formula	symmetry	theory	remark	result
glassy Si₀.₈₅Mg₀.₁₅O₁.₃₉N₀.₃₁	-	ML-HSE	a learned potential made the glass	predicted E_g including tail states 4.80 eV
trigonal Ag1 Al2 Ni7 Si1	P3m1	ML-r²SCAN	-	plasma frequency 4.08 eV